At the ML-r2SCAN level, Sc4IrAg3 (P4/mmm) shows a ΔE_f of -0.50 eV atom⁻¹.
According to ML-r2SCAN, ScRh2In (I4/mmm) has a predicted band gap of 0.00 eV.